Sn$_2$(PO$_4$)(P$_2$O$_7$) [P$\bar{1}$] / ML-r2SCAN+U / bulk modulus B 46 GPa
Al$_4$Cr$_6$CN [P4$_1$32] / ML-r2SCAN / bulk modulus B 132 GPa
Sb$_2$IrRh$_3$Se$_6$ [Pm] / ML-r2SCAN / bulk modulus B 119 GPa
Ca8IrAl2 [C2/m] / ML-r2SCAN / bulk modulus B 30 GPa
InSn$_5$Te$_6$ [C2/m] / ML-r2SCAN+rVV10 / bulk modulus B 47 GPa
Pt2Co2VIrGa2 [P-4m2] / ML-r2SCAN / bulk modulus B 214 GPa
YAl2B2 [P4/mmm] / ML-r2SCAN / bulk modulus B 126 GPa
ZrIrZn$_2$ [Cmcm] / ML-r2SCAN / bulk modulus B 148 GPa
Zr$_2$Cu$_5$Zn$_{12}$ [R$\bar{3}$m] / ML-r2SCAN / bulk modulus B 125 GPa
ScPd$_2$ [Pnma] / ML-r2SCAN / bulk modulus B 140 GPa
Nb6IrRe [Pm-3] / ML-r2SCAN / bulk modulus B 231 GPa
CsSrBiPbSe$_2$F$_4$ [P1] / ML-r2SCAN+rVV10 / bulk modulus B 34 GPa